Machine-learning estimates, not calculations

surrogate hybrid DFT (HSE06) gives N on O's site next to interstitial Fe in HfZrO4 (space group Pc) (an ordered alloy) a binding energy (positive if they attract) (N_O(-1) + Fe_i(+3) → N_O–Fe_i(+2)) of 1.48 eV.